The room-temperature ML-estimated refractive index n of K6Er4AgICl18 comes to 1.65. The room-temperature ML-estimated refractive index n of H₃LuO₃ comes to 1.70. The room-temperature ML-estimated refractive index n of Rb₀.₂Cs₀.₈Br comes to 1.68.